A fitted model's guesses for materials that may not exist.

Formula  Symmetry  System  Theory  Result
KRb2AcBi2  P-3m1  -  ML-r²SCAN+rVV10 shifted to the HSE06 gap  static index of refraction (electronic only) 3.0
orthorhombic sulfuric anhydride (SO3)  Pbcn, orthorhombic  -  ML-hybrid DFT (HSE06)  predicted minimum direct band gap 7.5 eV
orthorhombic GaScCa2O5  Ima2, orthorhombic  -  ML-DFT (r2SCAN)  phonon band center 336 cm⁻¹
orthorhombic Mg4Sr  Immm, orthorhombic  -  ML-DFT (r2SCAN)  width of the hyperbolic region 0.00 eV
triclinic TaMnZn2O6  P1, triclinic  -  ML-r²SCAN+U  Debye temperature 502 K
trigonal InFeSe3  P3m1, trigonal  at 300 K  ML-r²SCAN+rVV10  lattice thermal diffusivity 2.3 mm²/s
NaBr (100)/BaHfN2 (001) junction, lattice match 2  -  -  ML-r²SCAN+rVV10 with HSE06 band edges  conduction band offset ΔEc (positive if lower in BaHfN2) 0.4 eV
Cr3MnFe8  R3m  -  ML-DFT (r2SCAN)  elastic constant C11 259 GPa